Please note that all values here are machine-learned estimates of the indicated method's results, not actual calculations or measurements. Some random noise has been added.

As for the C interstitial paired with a substitutional N impurity at the O site in beta-Ga$_{2}$O$_{3}$ (C2/m), the binding energy (neutral pair from neutral constituents, positive if bound) with ML-estimated DFT-HSE06 comes out at about 2.2 eV.
Using ML-estimated DFT-HSE06, we find that the binding energy (positive if they attract) (between neutral defects) for the Si-H pair (Si_Ce–H_O) in fluorite cerium dioxide is 2.37 eV.
The ML-estimated DFT-HSE06 prediction for the binding energy (positive if they attract) (between neutral defects) of Br on O's site next to Pt on Si's site in HfSiO4 (I41/amd) is 6.5 eV.
Note that the ML-estimated DFT-HSE06 binding energy of the complex (isolated defects minus complex) for neutral pair from neutral constituents for F replacing S complexed with Y replacing Zn (F_S–Y_Zn) in zinc-blende ZnS is 0.5 eV.
The entry for Au occupying one W site directly beside the W monovacancy in 1L-WS$_2$ records the ML-estimated DFT-HSE06 pair binding strength (energy by which the neutral pair lies below its separate neutral constituents) as 0.87 eV.
The predicted neutral-pair binding energy (positive when the pair is more stable than its separate neutral parts) for Si substituting for S and a single Ni adatom side by side in 1L-WS$_2$, using ML-estimated DFT-HSE06, is 2.35 eV.
Q: What is the ML-estimated DFT-HSE06 binding energy E_b (positive means attraction) for neutral defects for the S_O-Te_O associate in A-La2O3? A: -1.3 eV.
The ML-estimated DFT-HSE06 value of the binding energy Eb for neutral pair from neutral constituents (positive if bound) for the N-Co pair (N_{O}–Co_{i}) in quartz-type GeO2 is 4.55 eV.
The predicted E_bind (neutral pair from neutral constituents, positive if bound) for interstitial Na next to interstitial Zr in bixbyite In2O3 (Ia-3), using ML-estimated DFT-HSE06, is -0.3 eV.
For the Cl–Be complex (Cl(i)–Be(Cd)) in zinc-blende cadmium telluride (F-43m, #216), ML-estimated DFT-HSE06 gives the binding energy (positive if they attract) (between neutral defects) as about 0.4 eV.
